# Predictions of a model fitted to DFT (not calculations)

1. SrLaScTe4 (space group No. 62): ML-DFT (r2SCAN) total magnetic moment per atom 0.000 Bohr magnetons per atom
2. CdPtF6 (space group R-3), (01-12) surface: ML-r2SCAN+U predicted surface band gap 2.55 eV
3. Ba4SrZr5O15 (space group P4/mmm): ML-DFT (r2SCAN) mass per unit volume 5.95 g/cm3
4. ZrTeHfON glass (22 at.% Zr, 8 at.% Te, 4.9 at.% Hf, 56 at.% O and 9.1 at.% N): ML-r2SCAN+rVV10 (remark: a learned potential made the glass) average nearest-neighbor bond length 2.116 angstrom
5. La2In6Ga9SnS3 (space group No. 65): ML-r2SCAN+rVV10 (ρλ)_max (worst transport axis) 83 ×10⁻¹⁶ Ω m²
6. Zn4V2O9 (space group No. 4): ML-DD-r2SCANH with spin-orbit coupling bandgap difference (lowest direct − fundamental, DD-r2SCANH) 0.022 eV
7. alpha-Li3BO3: ML-DFT (r2SCAN) Debye temperature from the first moment of the phonon density of states 995 K
8. Sr3Er4O9 (space group R32): ML-DFT (r2SCAN) inverse volume compressibility 121 GPa
9. Ca3La4Ga2SnRh18 (space group No. 166): ML-DFT (r2SCAN) quasi-static Q_LSPR (−ε_1/ε_2) at 633 nm 0.36
10. Si5Mg2 (space group No. 12): ML-DFT (r2SCAN) reflectivity at 650 nm 43.8 %
11. B10H16N2S2 (space group C2/c): ML-r2SCAN+rVV10 stiffness matrix element C66 5.9 GPa
12. GaFe16SbIr4W4 (space group No. 139): ML-DFT (r2SCAN) minimum plasma energy ħω_p 2.06 eV
13. C11H11FO3Cr2 (space group P-1): ML-r2SCAN+rVV10 energy separation between the two lowest conduction bands 0.01 eV
14. CaTi4SiS3 (space group No. 51): ML-DFT (r2SCAN) volume per atom 17.9 Å^3/atom
15. Mg2Y3O8 (space group No. 186): ML-r2SCAN+U lattice vibrational free energy at 200 K 51.5 meV atom⁻¹
16. ordered ZnSe0.25S0.75 (space group No. 58): ML-r2SCAN+rVV10 inverse volume compressibility 71 GPa